Formula; Symmetry; Case; Theory; Remark; Result
CoSi4; R-3m; cobalt diffusion via vacancies, path: the easiest; ML-r2SCAN on a learned potential's paths; -; migration energy 2.30 eV
V23Ir2Sc4; Imm2; -; ML-r2SCAN meta-GGA; -; predicted energy band gap 0.00 eV
MnAmTe3; Pm-3m; -; ML-DFT (PBEsol); -; K0 57 GPa
CaPt gate electrode on a-SiO2; -; -; ML-r2SCAN meta-GGA; a learned potential made the glass; W_sep (unrelaxed) 1.70 J/m2
ordered Ga0.5Al0.5Sb; P-4m2; aluminum diffusion via vacancies, ion charge: 3, path: the easiest; ML-HSE06 on a learned potential's paths; -; migration energy 1.79 eV
PdCoO2(0001) [R-3m]/aluminum nitride (10-10) [P6_3mc] junction; -; -; ML-r2SCAN+rVV10; this method failed a lab check; ideal work of separation (W_sep) 3.37 J/m2
interface between cobalt monosilicide and SiGe(001); -; -; ML-r2SCAN meta-GGA; -; interfacial energy σ 1.68 J/m2
melt-quenched amorphous Si0.38Al0.36Hf0.21La0.05OxNy (N/(N+O) = 0.13); -; -; ML-r2SCAN with HSE06's shift; "a learned potential made the glass; this method failed a lab check"; predicted Tauc bandgap Eg 5.21 eV
MgMoN2(10-10) [P6_3/mmc] on an AlGaN2(100) [Pmc2_1] [wurtzite (11-20)] substrate; -; -; ML-r2SCAN+rVV10 with HSE06 band edges; -; valence band offset (MgMoN2 relative to AlGaN2) 3.06 eV
V2SiSe5; P2_1/m; silicon-on-selenium antisite defect; ML-HSE06 hybrid DFT; further charges may be stable; trap level Et − Ev (−1/0) 0.77 eV
CoAl(110) on Ta-ended TaN(0001) (ε-TaN structure); -; -; ML-r2SCAN+rVV10; this method failed a lab check; separation work 5.33 J/m2
Ca3Cd9Ga8P16; P21/m; Ga on Ca's site, in the growth that favours it most; ML-r2SCAN with HSE06 band edges; further charges may be stable; defect formation enthalpy with the Fermi energy at midgap 1.18 eV
Rb6Ce5Y3Sc2Ag4Se20; P2/m; -; ML-GW (G0W0 from HSE06); -; predicted energy band gap 2.26 eV
melt-quenched amorphous Si0.61Na0.39OxNy (N/(N+O) = 0.32); -; -; ML-r2SCAN with HSE06's shift; "a learned potential made the glass; this method failed a lab check"; predicted Tauc bandgap Eg 4.98 eV
iron(110) [Im-3m]/tetraindium triselenide (100) [Pnnm] junction, coincidence cell 2; -; -; ML-r2SCAN+rVV10; this method failed a lab check; ideal work of separation (W_sep) 2.06 J/m2
Fe2Co3Pt11Rh3; Cmmm; -; ML-r2SCAN meta-GGA; -; formation energy from the elements -0.18 eV per atom
C21H19N3O4; P1; (100) surface, from the bulk band edges; ML-HSE06 hybrid DFT; -; IP 5.82 eV
amorphous Si58Y27Al15 oxynitride with 38% N; -; -; an ML model of a learned potential; -; volumetric mass density 3.53 g/cm^3
Rb3HfF7; Cm; -; ML-r2SCAN meta-GGA; -; electron effective mass 0.59 m_0
AgTa0.75Nb0.25O3/CaTiO3 on PrScO3(001); -; -; an ML model of a dielectric-dependent hybrid + SOC; this method failed a lab check; valence band offset (AgTa0.75Nb0.25O3 relative to CaTiO3) 0.49 eV
Nb4C3O2; P-3m1; -; ML-r2SCAN, from the Fermi surface; -; ⟨ħω_p⟩ 3.47 eV
melt-quenched amorphous B0.62La0.38O1.5; -; -; ML-r2SCAN+rVV10; a learned potential made the glass; Young modulus 68 GPa
SrSc2Se4; Pnma; (100) surface, from the bulk band edges; ML-r2SCAN meta-GGA; -; IP 4.57 eV
pyrochlore Hg2Ta2O7; -; -; ML-r2SCAN+rVV10; -; formation energy from the elements -2.20 eV per atom
Zr3Ir; P4/mmm; (102) surface; ML-r2SCAN meta-GGA; -; workfunction 3.81 eV
TlNiPaS3; Cmcm; -; ML-r2SCAN meta-GGA; -; hole effective mass mh* 3.12 m_0
BaBi2O4; R-3m; (0001) surface, from the bulk band edges; ML-HSE06 hybrid DFT; -; IP 4.94 eV
P6222 NbSi2(10-10) on P3121 Se(10-10); -; -; ML-r2SCAN+rVV10 with HSE06 band edges; this method failed a lab check; φBn 1.07 eV
a-Ba0.7Si0.3S1.3 deposited on gallium nitride; -; -; ML-r2SCAN with hybrid band edges; "a learned potential made the glass; this method failed a lab check"; conduction-edge offset (Ba0.7Si0.3S1.3 relative to GaN) 1.58 eV
junction between potassium tantalate and strontium hafnate, coherently strained to (001)-oriented NaTaO3; -; -; an ML model of a dielectric-dependent hybrid + SOC; this method failed a lab check; valence band offset (KTaO3 relative to SrHfO3) 0.01 eV
Rb4Zn3F10; I4/mmm; -; ML-r2SCAN+U; -; electron effective mass 0.51 m_0
NaCrSeO; Pm; -; ML-r2SCAN meta-GGA; -; electron effective mass 1.32 m_0